Estimates, from a fitted model

Table. ML-estimated room-temperature thermal conductivity [W/(m K)].
Al0.3In0.7As, 6.6
Pd5PtS, 19.1
Ti3SbSe4, 2.76
CuAsSCl2, 1.10
Na2PtTeO6, 4.22
RbPbF3, 1.00
Mg2Ge0.5Si0.5, 4.09
Sc0.19Yb1.81Si2O7, 4.22
Mg28Si3Sn11, 3.81
BiBr6CuRb2, 0.343
NaGd2Au, 8.5
CrOF, 8.3
PdBiSeCl2, 0.82
Mg2V2NiH8O12, 2.36
CuLaSeCl2, 0.77
KSn2Ru2Br11, 0.63
Co3Ge2Te6 (P-31c, #163), 1.52
Ti2CuTe5, 1.57
SrSiCl6, 0.93
Cu0.55Ag0.4In0.9Al0.1Te2, 1.36
BNbMn2, 21.9
KCaF3, 4.44
LiFeP2H2S6, 1.72
Pb3CrO5, 1.54
CsNa2Cl3, 1.30
CS3Sr, 1.01
Ge0.95Si0.05O2, 12.2
LiTlS2 (Fd-3m, #227), 2.20
YHO2 (Pmn2_1, #31), 4.61
Ir3Ni3Sb4, 12.6
AgPS2, 0.72
TeMo3S7I6, 1.02